Estimates, from a fitted model

# ML-estimated bulk modulus [gigapascals]; ML-estimated thermal conductivity [W m⁻¹ K⁻¹]; ML-estimated characteristic Debye temperature [K]; ML-estimated formation energy [eV/atom]; ML-estimated shear modulus [gigapascals]
Ga3EuO6: 150, 4.89, 457, -2.58, 64
NiGeP: 134, 18.5, 439, -0.36, 72
PtCr6Ta3H: 243, 12.5, 395, -0.19, 110
Fe2BaGe9: 80, 4.32, 304, -0.20, 44
SnCs2S2: 15.4, 0.61, 139, -1.10, 7.9
OTl: 59, 1.95, 164, -0.78, 19
MoBa (#225): 31.2, 9.1, 140, 0.33, 13
MnAsNi (#189): 102, 6.1, 296, -0.36, 47
Y2CuIrSO9: 121, 2.96, 397, -2.27, 47
SiHg4Br4O4: 38.3, 0.67, 148, -1.05, 13
BSe: 41.0, 80, 341, -0.39, 36
IrY6O12: 151, 3.86, 455, -3.32, 68
Zn0.43Mn2.57O4: 183, 4.31, 492, -2.03, 58
Ni2C2: 222, 32.5, 559, 0.16, 90
Re3LaO12: 42.2, 2.01, 238, -2.06, 19
Cu2SiMn: 125, 26.9, 339, -0.13, 48
Fm-3m Mg0.17Ni0.83O: 183, 14.4, 630, -1.57, 100
Cr2.295Nb0.405Ga: 153, 7.1, 464, -0.15, 90
ReCaF9: 21.0, 1.14, 234, -2.66, 13
Ca0.94Cd0.06V2O4 (#14): 168, 5.4, 590, -2.81, 90
technetium tetrafluoride (TcF4): 27.4, 2.76, 291, -2.28, 19
PrNi4Rh: 148, 30.0, 356, -0.32, 64
As5Pd4 (#12): 115, 12.4, 245, -0.37, 35
V0.8Ag0.2Se2: 47.2, 1.83, 207, -0.65, 20
TaCoO4: 199, 5.3, 496, -2.32, 100
Tl1.4Cd0.6Mn2O7: 192, 2.68, 377, -1.51, 63
Ga2Sc2Au: 101, 17.4, 324, -0.78, 53
AgNbNiO4: 133, 1.41, 344, -1.86, 42
Zr2Dy2O7: 169, 1.94, 517, -3.83, 90
LaGe12Rh4: 120, 5.1, 296, -0.43, 45
MgSe0.2O0.8: 122, 8.7, 679, -2.76, 90
PrGe12Ir4: 135, 5.4, 250, -0.38, 39